ML estimates for real and hypothetical materials (not simulated directly)

With ML-r2SCAN, we obtain for the (10-10) surface of Zr3Ta2SbB8 (No. 187) a work function Φ of 3.96 eV. Calculations on the Si(001)/W5Si3 interface, with segregated Cl with ML-r²SCAN with HSE06 band edges (remark: this method failed a lab check) yield a φ_Bn of 0.56 eV.